Neural-network predictions (not calculations):

Al6In3Fe5CoAg (Cmmm); ML-r2SCAN; permittivity at 633 nm (ε2): 20.0
Al6PdSc2 (P-3m1, no. 164); ML-r2SCAN; permittivity at 633 nm (ε2): 23.5